Estimates, from a fitted model

Columns: ML-estimated volume per atom [Å³/atom]; ML-estimated bulk modulus [GPa]; ML-estimated room-temperature thermal conductivity [W/(m K)]; ML-estimated formation enthalpy per atom [eV/atom]
CuH₁₂O₄Br₄N₂ = 12.02 18.7 1.29 -0.73
Cs₃Mn₂Tl₄I₆Cl₉ = 35.2 14.5 0.354 -1.24
CuSi₅H₃N₅O₂ = 11.90 64 7.1 -1.24
Pb₁.₁Sn₀.₀₀₁Te₀.₈₉₉ = 33.3 39.4 1.46 -0.33
TlC3Cl9 (P42/n) = 24.9 10.2 0.95 -0.40
Ba5Al2I16 = 43.1 15.9 0.383 -1.69
Ta₂CuNi₇SeO₁₆ = 10.52 165 3.35 -1.67
ZnH₃NVO₄ = 10.71 41.6 1.94 -1.38
Ba₄SnMoO₈ = 15.98 107 1.91 -2.73
TbSeBr = 30.4 27.6 1.76 -2.14
Eu3Cu4Te4 = 24.9 49.4 1.56 -0.99
CsP5 = 28.6 11.4 1.77 -0.31
Na₅Br₈ = 29.1 15.9 0.97 -1.51
SrCdS₂O₆ = 14.73 45.5 1.47 -1.93
MnH₁₂Co₈C₆Br₉O₈ = 16.04 18.7 2.35 -0.75
PH₆Si₃N = 14.19 12.2 3.63 -0.13
C₈H₄F₄I₂Se = 15.48 9.5 1.62 -0.34
TaTl₂Cl₆ = 27.1 18.1 0.63 -1.42
AlNi₂ = 11.57 172 36.3 -0.49
Cd₂Sn₂As₃ = 24.8 53 6.3 -0.12
Rb3VTe4 = 40.8 13.0 0.68 -0.86
NaH₄SNO₄ = 10.21 24.4 1.04 -1.15
Sm4H9BrO13 = 11.05 78 1.65 -2.07
Ba₂Cu₃O₇Er = 13.25 111 5.2 -2.14